P4/nmm ThOS(001) on Pmc21 ScAlN2(010) [wurtzite (10-10)] by ML-r2SCAN+rVV10 with HSE06 band edges → barrier height for electrons going from ScAlN$_{2}$ to ThOS -3.26 eV
cubic GeTe(110)/SrMg$_{2}$As$_{2}$(0001) heterojunction by ML-r2SCAN+rVV10 with HSE06 band edges → barrier height for electrons going from SrMg$_{2}$As$_{2}$ to GeTe -1.09 eV
GaO$_{2}$H(100)/Ba$_{2}$ZnBi$_{2}$(010) heterojunction by ML-r2SCAN+rVV10 with HSE06 band edges → barrier height for electrons going from Ba$_{2}$ZnBi$_{2}$ to GaO$_{2}$H 0.11 eV
La$_{2}$GeI$_{2}$(0001)/TlErS$_{2}$(0001) heterojunction by ML-r2SCAN+rVV10 with HSE06 band edges (remark: 4f levels left out) → barrier height for electrons going from TlErS$_{2}$ to La$_{2}$GeI$_{2}$ -1.85 eV
P63/mmc MoSe2(0001) on R-3 CaSnO3(10-14) by ML-r2SCAN+rVV10 with HSE06 band edges → barrier height for electrons going from CaSnO$_{3}$ to MoSe$_{2}$ -1.08 eV
InGaAs$_{2}$(112) [zincblende (110)]/CuGaS$_{2}$(110) heterojunction by ML-r2SCAN+rVV10 with HSE06 band edges → barrier height for electrons going from CuGaS$_{2}$ to InGaAs$_{2}$ -0.97 eV
LaGaO$_{3}$(110)/Sc$_{2}$O$_{2}$S(0001) heterojunction by ML-r2SCAN+rVV10 with HSE06 band edges → barrier height for electrons going from Sc$_{2}$O$_{2}$S to LaGaO$_{3}$ 0.45 eV
ZnSe$_{2}$(100)/BaCeO$_{3}$(010) heterojunction by ML-r2SCAN+rVV10 with HSE06 band edges → barrier height for electrons going from BaCeO$_{3}$ to ZnSe$_{2}$ -1.04 eV
ZnO(10$\bar{1}$0)/SrTe(100) heterojunction by ML-r2SCAN+rVV10 with HSE06 band edges → barrier height for electrons going from SrTe to ZnO -1.39 eV
MoO$_{3}$(100)/Na$_{2}$HgO$_{2}$(001) heterojunction by ML-r2SCAN+rVV10 with HSE06 band edges → barrier height for electrons going from Na$_{2}$HgO$_{2}$ to MoO$_{3}$ -1.73 eV
triclinic HfZrO$_{4}$(001) [baddeleyite (001)]/Si(100) heterojunction by ML-r2SCAN+rVV10 with HSE06 band edges → barrier height for electrons going from Si to HfZrO$_{4}$ 0.47 eV
Ba$_{4}$As$_{2}$O(101)/BeTe(100) heterojunction, lattice match 2 by ML-r2SCAN+rVV10 with HSE06 band edges → barrier height for electrons going from BeTe to Ba$_{4}$As$_{2}$O -0.90 eV
Fd-3m C(110) on R-3c Al2O3(01-12) by ML-r2SCAN+rVV10 with HSE06 band edges → barrier height for electrons going from Al$_{2}$O$_{3}$ to C -0.22 eV
Fm-3m CaS(100) on C2/c Ta2O5(100) by ML-r2SCAN+rVV10 with HSE06 band edges → barrier height for electrons going from Ta$_{2}$O$_{5}$ to CaS 1.37 eV
LiI(110)/La$_{2}$S$_{3}$(0001) [P$\bar{3}$m1] heterojunction, lattice match 2 by ML-r2SCAN+rVV10 with HSE06 band edges → barrier height for electrons going from La$_{2}$S$_{3}$ to LiI 1.79 eV
ZrGeO$_{4}$(001)/SnTe(110) heterojunction by ML-r2SCAN+rVV10 with HSE06 band edges → barrier height for electrons going from SnTe to ZrGeO$_{4}$ 1.04 eV
R-3m MgCN2(01-12) on Pnma Mg2SiO4(010) by ML-r2SCAN+rVV10 with HSE06 band edges → barrier height for electrons going from Mg$_{2}$SiO$_{4}$ to MgCN$_{2}$ -0.04 eV
Sr$_{2}$Nb$_{2}$O$_{7}$(010)/Mg$_{3}$Nb$_{6}$O$_{11}$(11$\bar{2}$0) heterojunction by ML-r2SCAN+rVV10 with HSE06 band edges → barrier height for electrons going from Mg$_{3}$Nb$_{6}$O$_{11}$ to Sr$_{2}$Nb$_{2}$O$_{7}$ -0.80 eV
Mg$_{3}$Sb$_{2}$(0001)/TlBr(110) heterojunction by ML-r2SCAN+rVV10 with HSE06 band edges → barrier height for electrons going from TlBr to Mg$_{3}$Sb$_{2}$ 0.69 eV
K2PtCl4(001)/CdCN2(01-12) by ML-r2SCAN+rVV10 with HSE06 band edges → barrier height for electrons going from CdCN$_{2}$ to K$_{2}$PtCl$_{4}$ -0.52 eV
Pnma GeSe(100) on P4/n SrBr2(100) by ML-r2SCAN+rVV10 with HSE06 band edges → barrier height for electrons going from SrBr$_{2}$ to GeSe -1.58 eV
Sb$_{2}$Te$_{3}$(0001)/BiAlO$_{3}$(11$\bar{2}$0) heterojunction by ML-r2SCAN+rVV10 with HSE06 band edges → barrier height for electrons going from BiAlO$_{3}$ to Sb$_{2}$Te$_{3}$ -1.20 eV
Fm-3m Ba2MgWO6(110) on I-42d CuGaSe2(101) by ML-r2SCAN+rVV10 with HSE06 band edges → barrier height for electrons going from CuGaSe$_{2}$ to Ba$_{2}$MgWO$_{6}$ 0.18 eV
SnSb$_{2}$Te$_{4}$(0001)/La$_{2}$O$_{2}$Se(01$\bar{1}$1) heterojunction by ML-r2SCAN+rVV10 with HSE06 band edges → barrier height for electrons going from La$_{2}$O$_{2}$Se to SnSb$_{2}$Te$_{4}$ -2.56 eV
PrAlO$_{3}$(01$\bar{1}$2)/La$_{2}$Zr$_{2}$O$_{7}$(110) heterojunction by ML-r2SCAN+rVV10 with HSE06 band edges (remark: 4f levels left out) → barrier height for electrons going from La$_{2}$Zr$_{2}$O$_{7}$ to PrAlO$_{3}$ 0.58 eV
LuN(100)/SnO$_{2}$(100) heterojunction by ML-r2SCAN+rVV10 with HSE06 band edges → barrier height for electrons going from SnO$_{2}$ to LuN 1.41 eV
Cmcm BaPdS2(110) on Fm-3m MgO(100) by ML-r2SCAN+rVV10 with HSE06 band edges → barrier height for electrons going from MgO to BaPdS$_{2}$ -3.55 eV
NaH(100)/Ba$_{2}$TiO$_{4}$(010) heterojunction by ML-r2SCAN+rVV10 with HSE06 band edges → barrier height for electrons going from Ba$_{2}$TiO$_{4}$ to NaH 0.09 eV
MgF$_{2}$(110)/KAgO(211) heterojunction by ML-r2SCAN+rVV10 with HSE06 band edges → barrier height for electrons going from KAgO to MgF$_{2}$ 1.75 eV
ZnGeAs$_{2}$(110)/ScAlN$_{2}$(010) [wurtzite (10-10)] heterojunction by ML-r2SCAN+rVV10 with HSE06 band edges → barrier height for electrons going from ScAlN$_{2}$ to ZnGeAs$_{2}$ -1.29 eV
Cu$_{2}$HgGeS$_{4}$(001)/InP(110) heterojunction by ML-r2SCAN+rVV10 with HSE06 band edges → barrier height for electrons going from InP to Cu$_{2}$HgGeS$_{4}$ -0.16 eV
BaSrTi$_{2}$O$_{6}$(110) [perovskite (100)]/rhombohedral Al$_{2}$O$_{3}$(0001) heterojunction by ML-r2SCAN+rVV10 with HSE06 band edges → barrier height for electrons going from Al$_{2}$O$_{3}$ to BaSrTi$_{2}$O$_{6}$ -4.20 eV